# Output of a DFT surrogate for real and hypothetical materials

VPbO3 (space group #62) / ML-r2SCAN+U and HSE06 / static εr: 25.6
NbTiO3N (space group #146) / ML-DFT-r2SCAN / static εr: 38.9
BaMg2Si2Rh2O10 (space group #15) / ML-DFT-r2SCAN / static εr: 10.2
AcCr3(BO3)4 (space group R32) / ML-r2SCAN+U, with HSE06's ε∞ / static εr: 10.6
Sr5SeS4 (space group #71) / ML-r2SCAN and r2SCAN+rVV10 / static εr: 10.3
InOF (space group #148) / ML-DFT-r2SCAN / static εr: 9.5
Hf3Ba4S10 (space group #139) / ML-r2SCAN and r2SCAN+rVV10 / static εr: 46.4
CdMg4S5 (space group #166) / ML-DFT-r2SCAN / static εr: 17.0